Surrogate-model predictions

Task: estimate the estimated r2SCAN+rVV10 result for the LiPb(10$\bar{1}$1)/LaMg$_3$(100) interface.
Answer: work of interfacial separation 1.6 J/m^2